1. Y4HoInNi (I-4m2): ML-r2SCAN meta-GGA cohesive energy 4.27 eV/atom
2. Ag2Au5Zn3 (C2/c): ML-r2SCAN meta-GGA cohesive energy 2.86 eV/atom
3. rhombohedral AlAu4Pt2As (R-3m, rhombohedral): ML-r2SCAN meta-GGA cohesive energy 4.12 eV/atom
4. orthorhombic Ga3AuTa2 (Pmm2, orthorhombic): ML-r2SCAN meta-GGA cohesive energy 4.82 eV/atom
5. rhombohedral Sc3Tl2CsF12 (R-3m, rhombohedral): ML-r2SCAN meta-GGA cohesive energy 5.14 eV/atom
6. monoclinic Cr2Ge3O12 (C2/c, monoclinic): ML-r2SCAN meta-GGA cohesive energy 4.72 eV/atom
7. monoclinic CrSiO5 (P21, monoclinic): ML-r2SCAN+rVV10 cohesive energy 5.48 eV/atom
8. orthorhombic GaCo3Ta3SiAs (Ibam, orthorhombic): ML-r2SCAN meta-GGA cohesive energy 5.86 eV/atom
9. tetragonal SnZn2Rh4Ge (P4/mmm, tetragonal): ML-r2SCAN meta-GGA cohesive energy 4.51 eV/atom
10. monoclinic CeNaRbS3 (P21/m, monoclinic): ML-r2SCAN+rVV10 cohesive energy 4.34 eV/atom
11. tetragonal SrCaSc2Sn2B2Rh4 (P4/mmm, tetragonal): ML-r2SCAN meta-GGA cohesive energy 5.14 eV/atom
12. tetragonal Nb5TaPr3Li9Sb8 (P-4m2, tetragonal): ML-r2SCAN meta-GGA cohesive energy 3.94 eV/atom